Machine-learning estimates, not calculations

fcc Al(100)/oP$_{10}$-CrB$_4$(100) by estimated r2SCAN+rVV10 -> work of separation 4.1 J/m²
Ag(111) on CaWO4(112) (scheelite structure) by estimated r2SCAN+rVV10 (remark: this method failed a lab check: a work of adhesion's change between two substrates) -> work of separation 0.6 J/m²
fcc Al(100)/hexagonal Ho(10$\bar{1}$0) by estimated r2SCAN+rVV10 -> work of separation 2.7 J/m²
P4/mmm TiAl(101) on Pm-3m CuAu3(110) by estimated r2SCAN+rVV10 -> work of separation 3.2 J/m²
B2 HoRh(110)/monoclinic BaBiO$_3$(10$\bar{1}$) by estimated r2SCAN+rVV10 (remark: this method failed a lab check: work of separation) -> work of separation 3.6 J/m²
orthorhombic Pd$_7$Se$_4$(010)/C15 ZrW$_2$(100) by estimated r2SCAN+rVV10 -> work of separation 4.5 J/m²
R-3m PdCoO2(01-12) on P-4m2 HgCdTe2(100) [zincblende (110)] by estimated r2SCAN+rVV10 (remark: this method failed a lab check: work of separation) -> work of separation 0.7 J/m²
TiO$_2$(001) (brookite type) with a Ba(110) overlayer by estimated r2SCAN+rVV10 (remark: this method failed a lab check: a work of adhesion's change between two substrates) -> work of separation 1.7 J/m²
cubic PbSe(100)/rock-salt MgO(100) by estimated r2SCAN+rVV10 -> work of separation 0.4 J/m²
I4/mmm TaNi2(112) on P42/mnm FeF2(001) by estimated r2SCAN+rVV10 (remark: this method failed a lab check: work of separation) -> work of separation 2.9 J/m²
Al-terminated 211 MAX-type Ta$_2$AlC(0001) with an Ir(001) overlayer by estimated r2SCAN+rVV10 (remark: this method has passed no lab check, and failed one on pairs that react) -> work of separation 5.9 J/m²
K(110) on KBr(110) (rock salt structure) by estimated r2SCAN+rVV10 (remark: this method failed a lab check: a work of adhesion's change between two substrates) -> work of separation 0.3 J/m²